Machine-learning estimates, not calculations

Q: What does ML-predicted r2SCAN+rVV10 give for Ga<sub>2</sub>AsP(112) [zincblende (110)]/LaAsTe(001)?
A: The work of separation per unit area is 0.62 J/m^2.

Task: estimate the ML-predicted r2SCAN+rVV10 result for Se(10-10)/CoF<sub>2</sub>(100).
Answer: work of separation per unit area 0.28 J/m^2

Task: estimate the ML-predicted r2SCAN+rVV10 result for Mo<sub>2</sub>GaC(10-10)/NbRu(101).
Answer: work of separation per unit area 3.64 J/m^2

Q: What does ML-predicted r2SCAN+rVV10 give for Pnma PdSi(011) on P63/mmc Mo2GaC(0001)?
A: The work of separation per unit area is 3.89 J/m^2.